Surrogate-model predictions

Task: estimate the estimated r²SCAN+rVV10 result for β-Mo₂N(101) on a cubic BaSnO₃(110) substrate (remark: this method failed a lab check: work of separation).
Answer: W_sep 2.94 J/m²

Task: estimate the estimated r²SCAN+rVV10 result for Immm Nb3B4(101) on Fm-3m SrTe(100) (remark: this method failed a lab check: work of separation).
Answer: W_sep 1.23 J/m²

Q: What does estimated r²SCAN+rVV10 give for TiSi₂(010) [Cmcm] on a FeB-type ZrGe(010) substrate?
A: The W_sep is 3.04 J/m².

Q: What does estimated r²SCAN+rVV10 give for ε-Cu₁₅Si₄(100) on a half-Heusler NdPdBi(100) substrate (remark: this method failed a lab check: work of separation)?
A: The W_sep is 2.05 J/m².

Task: estimate the estimated r²SCAN+rVV10 result for cubic CdTe(110) on an orthorhombic Sc₂S₃(001) substrate.
Answer: W_sep 0.36 J/m²

Task: estimate the estimated r²SCAN+rVV10 result for orthorhombic Ta₅B₆(010) on a cubic NiAl(110) substrate.
Answer: W_sep 4.73 J/m²

Q: What does estimated r²SCAN+rVV10 give for hexagonal Mg(0001) on a pyrite-type PdAs₂(111) substrate?
A: The W_sep is 2 J/m².

Q: What does estimated r²SCAN+rVV10 give for trigonal CaMg₂N₂(101̄1) on a Ruddlesden-Popper Ba₂ZrS₄(001) substrate?
A: The W_sep is 0.55 J/m².

Q: What does estimated r²SCAN+rVV10 give for orthorhombic LaYO₃(001) on a rhombohedral KDyS₂(101̄4) substrate?
A: The W_sep is 1.03 J/m².

Q: What does estimated r²SCAN+rVV10 give for cubic HfN(100) on a scheelite-type HfGeO₄(001) substrate (remark: this method failed a lab check: work of separation)?
A: The W_sep is 2.61 J/m².

Q: What does estimated r²SCAN+rVV10 give for a film of In(101) on Y₂Si₂O₇(110) (remark: this method failed a lab check: a work of adhesion's change between two substrates)?
A: The W_sep is 0.53 J/m².

Q: What does estimated r²SCAN+rVV10 give for cubic MgAu(110) on a cubic ScAl₃(110) substrate?
A: The W_sep is 1.98 J/m².